Estimated by a model fitted to DFT

According to ML-r2SCAN+rVV10, orthorhombic Ag$_2$BaSnS$_4$(100) on top of tetragonal TlInSe$_2$(100) has a work of separation of 0.71 J/m².

According to ML-r2SCAN+rVV10, tetragonal AgYTe$_2$(001) on top of β-CdUO$_4$(010) has a work of separation of 0.84 J/m².

At the ML-r2SCAN+rVV10 level, P63/mmc Ru(0001) on Pm-3m HfIr3(100) shows a work of separation of 5.51 J/m².

At the ML-r2SCAN+rVV10 level, P6422 TaSi2(0001) on Pm-3m VRh3(111) shows a work of separation of 5.26 J/m².

At the ML-r2SCAN+rVV10 level, P63/mmc C(0001) on P63/mmc WSe2(0001) (remark: this method failed a lab check: work of separation) shows a work of separation of 0.34 J/m².

At the ML-r2SCAN+rVV10 level, Bi(0001) on Pt-ended PtCoO2(0001) (delafossite structure) (remark: this method has passed no lab check, and failed one on pairs that react) shows a work of separation of 2.77 J/m².

At the ML-r2SCAN+rVV10 level, hexagonal YGa$_2$(0001) on top of monoclinic As$_2$Te$_3$(001) (remark: this method failed a lab check: work of separation) shows a work of separation of 2.56 J/m².

At the ML-r2SCAN+rVV10 level, tetragonal MnIr(110) on top of hexagonal Ta$_3$AlC$_2$(0001) shows a work of separation of 5.26 J/m².

At the ML-r2SCAN+rVV10 level, C2/m Nb2Se(100) on Pnma Ca3SiO(100) (remark: this method failed a lab check: work of separation) shows a work of separation of 1.12 J/m².

According to ML-r2SCAN+rVV10, cubic ErNiSb(110) on top of orthorhombic OsP$_2$(010) has a work of separation of 2.13 J/m².

At the ML-r2SCAN+rVV10 level, rhombohedral B$_6$P(0001) on top of scheelite-type CaZnF$_4$(101) shows a work of separation of 2.54 J/m².

At the ML-r2SCAN+rVV10 level, TiAl3-type NbGa$_3$(101) on top of hexagonal LaBr$_3$(11$\bar{2}$0) (remark: this method failed a lab check: work of separation) shows a work of separation of 0.48 J/m².

According to ML-r2SCAN+rVV10, L12 ScRh$_3$(100) on top of trigonal Tm$_2$O$_2$S(0001) (remark: this method failed a lab check: work of separation) has a work of separation of 2.21 J/m².

According to ML-r2SCAN+rVV10, tungsten carbide-type TaN(10$\bar{1}$0) covered by La(111) (remark: this method has passed no lab check, and failed one on pairs that react) has a work of separation of 2.71 J/m².

At the ML-r2SCAN+rVV10 level, tetragonal Ta$_2$Se(001) on top of hexagonal ScB$_2$(11$\bar{2}$0) shows a work of separation of 0.92 J/m².

At the ML-r2SCAN+rVV10 level, tetragonal Pt$_2$Si(100) on top of tetragonal BaTe$_3$(101) (remark: this method failed a lab check: work of separation) shows a work of separation of 1.22 J/m².

According to ML-r2SCAN+rVV10, I4/mmm ZrH2(112) on R-3m Bi(01-12) has a work of separation of 1.63 J/m².

At the ML-r2SCAN+rVV10 level, δ-TaNi$_3$(010) on top of monoclinic SrBi$_2$O$_4$(100) (remark: this method failed a lab check: work of separation) shows a work of separation of 1.51 J/m².

At the ML-r2SCAN+rVV10 level, tetragonal Pt$_2$Si(100) on top of orthorhombic SiSe$_2$(010) (remark: this method failed a lab check: work of separation) shows a work of separation of 0.57 J/m².

According to ML-r2SCAN+rVV10, tetragonal BaCu$_2$O$_2$(100) on top of rhombohedral MgPSe$_3$(0001) has a work of separation of 0.6 J/m².

According to ML-r2SCAN+rVV10, hexagonal LiPd(10$\bar{1}$0) on top of hexagonal MnTe(10$\bar{1}$0) (remark: this method failed a lab check: work of separation) has a work of separation of 1.68 J/m².

According to ML-r2SCAN+rVV10, NaCl(001) covered by Ag(001) (remark: this method failed a lab check: a work of adhesion's change between two substrates) has a work of separation of 0.39 J/m².

According to ML-r2SCAN+rVV10, P63/mmc WS2(0001) on Pnma LaGaO3(110) has a work of separation of 0.35 J/m².

At the ML-r2SCAN+rVV10 level, tetragonal BaAu$_2$O$_4$(100) on top of orthorhombic Ba$_2$ZnAs$_2$(010) shows a work of separation of 1.79 J/m².

At the ML-r2SCAN+rVV10 level, Pm-3m ThTe(111) on P63/mmc InSe(0001) (remark: this method failed a lab check: work of separation) shows a work of separation of 2.25 J/m².

At the ML-r2SCAN+rVV10 level, Fm-3m TaN(100) on Pnma MoGe2(100) shows a work of separation of 2.16 J/m².

At the ML-r2SCAN+rVV10 level, B2 HoHg(100) on top of tetragonal CaMoO$_4$(001) (remark: this method failed a lab check: work of separation) shows a work of separation of 2.76 J/m².

At the ML-r2SCAN+rVV10 level, Li-terminated LiAlO$_2$(101) covered by Ce(001) (remark: this method failed a lab check: a work of adhesion's change between two substrates) shows a work of separation of 1.05 J/m².

At the ML-r2SCAN+rVV10 level, tetragonal NbPd$_3$(101) on top of trigonal Sc$_2$C(01$\bar{1}$1) shows a work of separation of 3.17 J/m².

According to ML-r2SCAN+rVV10, CuAu-type NbIr(100) on top of hexagonal Mg(0001) has a work of separation of 3.53 J/m².

At the ML-r2SCAN+rVV10 level, cubic Ir(111) on top of cubic CoSi$_2$(110) shows a work of separation of 4.8 J/m².

At the ML-r2SCAN+rVV10 level, orthorhombic ZrPtGe(100) on top of B2 NdCd(100) shows a work of separation of 3.59 J/m².